Machine-learning estimates, not calculations

| compound | symmetry | system | functional | remark | result |
|---|---|---|---|---|---|
| 4H-SiC | - | 1NN complex of the O_C substitutional defect with F substituting for C | estimated HSE06 | shallow levels aren't counted | +3/+2 level relative to the VBM 1.44 eV |
| wurtzite BeO | - | Cu on Be's site next to Ga on Be's site | surrogate HSE06 | - | stabilization energy of the pair in Cu_Be(+1) + Ga_Be(+1) → Cu_Be–Ga_Be(+2) -0.56 eV |
| anatase TiO2 | I41/amd | F on O's site next to interstitial Co | ML-HSE06 | shallow levels aren't counted | position of the +4/+3 level above the VBM 1.35 eV |
| wurtzite GaN | - | single N vacancy with one F atom in an interstitial position as its nearest neighbour | estimated HSE06 | - | energy gain upon v_N(+1) + F_i(-1) → v_N–F_i(0) 1.72 eV |
| zinc-blende GaAs | - | extra Cu atom between lattice sites immediately neighbouring substitutional Te on the As site | ML-HSE06 | - | binding energy with the Fermi level at the valence band's top -0.26 eV |
| ZnTe | F-43m | nearest-neighbour pair of substitutional P on the Zn site and substitutional Be on the Zn site | ML-predicted HSE06 | - | charge-neutral pair binding energy 0.18 eV |
| monoclinic ZrO2 | - | P on O's site next to a vacancy of O | ML-HSE06 | shallow levels aren't counted | energy of the +3/+1 transition above the valence band top 2.17 eV |
| bixbyite In2O3 | - | interstitial fluorine beside interstitial chromium | surrogate HSE06 | shallow levels aren't counted | thermodynamic +1/0 level above the valence band 2.43 eV |